Machine-learning estimates, not calculations

crystal & functional & remark & work of separation per unit area [J m⁻²] \\
\hline
tetragonal TiAlN$_{2}$(001) [rock salt (100)] with a bcc Li(110) overlayer & estimated r2SCAN+rVV10 & - & 1.4 \\
cubic Mg$_{2}$Sn(110) with a cubic ScAl$_{3}$(110) overlayer & estimated r2SCAN+rVV10 & this method failed a lab check: work of separation & 1.4 \\